Surrogate-model predictions

Q: What does ML-estimated r²SCAN+rVV10 give for a P-6m2 WC (11-20)/Cmcm SrSn (010) stack?
A: The interface separation energy is 2.24 J/m2.

Q: What does ML-estimated r²SCAN+rVV10 give for P42/mnm CoGa3(001) on Pm-3m LiTl(110)?
A: The interface separation energy is 1.79 J/m2.

Task: estimate the ML-estimated r²SCAN+rVV10 result for R-3m SrCN2(01-12) on Pnma GeSe(100).
Answer: interface separation energy 0.42 J/m2

Q: What does ML-estimated r²SCAN+rVV10 give for an I4/mmm Sr2TiO4 (001)/P4_2/nmc ZrO2 (001) stack?
A: The interface separation energy is 1.04 J/m2.

Task: estimate the ML-estimated r²SCAN+rVV10 result for a F-43m BN (100)/P4/nmm BaHfN2 (001) stack.
Answer: interface separation energy 1.3 J/m2

Task: estimate the ML-estimated r²SCAN+rVV10 result for Fd-3m LiGa(100) on P4/mmm TiAlN2(110) [rock salt (100)].
Answer: interface separation energy 1.29 J/m2

Task: estimate the ML-estimated r²SCAN+rVV10 result for a Fm-3m Co (100)/Pm-3m LaPb3 (100) stack.
Answer: interface separation energy 2.68 J/m2

Task: estimate the ML-estimated r²SCAN+rVV10 result for a Fm-3m Ag (111)/Fm-3m Pt (110) stack.
Answer: interface separation energy 3.08 J/m2

Q: What does ML-estimated r²SCAN+rVV10 give for an I4_1/amd TbVO4 (100)/R-3m Tl2O (0001) stack?
A: The interface separation energy is 0.44 J/m2.

Q: What does ML-estimated r²SCAN+rVV10 give for a Pnma Pt2Ge3 (201)/Fd-3m MgCu2 (100) stack?
A: The interface separation energy is 2.43 J/m2.

Task: estimate the ML-estimated r²SCAN+rVV10 result for a Pm-3m MgAu (111)/Im-3m Ta (100) stack.
Answer: interface separation energy 3.22 J/m2

Q: What does ML-estimated r²SCAN+rVV10 give for Pm-3m LaZn(110) on P63/mmc PtSn(10-11)?
A: The interface separation energy is 2.87 J/m2.

Task: estimate the ML-estimated r²SCAN+rVV10 result for the WO3 (−101)/CuPd (110) interface (remark: this method failed a lab check: a work of adhesion's change between two substrates).
Answer: work of interfacial separation per unit area 0.7 J/m2

Task: estimate the ML-estimated r²SCAN+rVV10 result for I4/mmm In(101) on P6/mmm YB2(10-10).
Answer: interface separation energy 2.46 J/m2

Task: estimate the ML-estimated r²SCAN+rVV10 result for a Pm-3m RuAl (111)/P6/mmm TiB2 (10-12) stack.
Answer: interface separation energy 5.12 J/m2

Task: estimate the ML-estimated r²SCAN+rVV10 result for the Sn-terminated Ti2SnC (0001)/Pd (111) interface (remark: this method has passed no lab check, and failed one on pairs that react).
Answer: work of interfacial separation per unit area 3.66 J/m2